# A fitted model's guesses for possibly hypothetical materials (not simulated directly)

Within ML-r²SCAN, the dilute limit of Ni doping in Sc (scandium) (P4₁32) is found to have a solution energy relative to the elemental solute of -0.1 eV.
Within ML-r²SCAN, the dilute limit of Hf doping in fcc aluminum is found to have a solution energy relative to the elemental solute of -1.1 eV.
Within ML-r2SCAN+rVV10, a dilute Sn solute in Zn (R-3m) is found to have a solution energy relative to the elemental solute of 0.8 eV.
The dilute limit of Pd doping in Ru (ruthenium) (P6₃/mmc) was studied in ML-r²SCAN, where its solution energy relative to the elemental solute equals 0.7 eV.
The dilute limit of Au doping in Mo (molybdenum) (Im3̄m) was studied in ML-r²SCAN, where its solution energy relative to the elemental solute equals 1.3 eV.
The dilute limit of P doping in In (indium) (I4/mmm) was studied in ML-r²SCAN, where its solution energy relative to the elemental solute equals 0.9 eV.
The dilute limit of Sc doping in Zr (zirconium) (P6₃/mmc) was studied in ML-r²SCAN, where its solution energy relative to the elemental solute equals 0.0 eV.
A dilute Al solute in Ti (P63/mmc) was studied in ML-r²SCAN, where its solution energy relative to the elemental solute equals -1.0 eV.
Within ML-r²SCAN, the dilute limit of W doping in bcc tantalum is found to have a solution energy relative to the elemental solute of -0.2 eV.
Within ML-r2SCAN+rVV10, dilute substitutional nitrogen in C (carbon) (P6₃/mmc) is found to have a solution energy relative to the elemental solute of 1.0 eV.
Within ML-r²SCAN, the dilute limit of Ti doping in fcc rhodium is found to have a solution energy relative to the elemental solute of -2.7 eV.
The dilute limit of Ir doping in fcc gold was studied in ML-r²SCAN, where its solution energy relative to the elemental solute equals 1.3 eV.
A dilute Hf solute in Cr (Im-3m) was studied in ML-r²SCAN, where its solution energy relative to the elemental solute equals 1.4 eV.
The dilute limit of Ni doping in fcc germanium was studied in ML-r²SCAN, where its solution energy relative to the elemental solute equals 0.3 eV.
A dilute Si solute in Cu (Fm-3m) was studied in ML-r²SCAN, where its solution energy relative to the elemental solute equals -0.2 eV.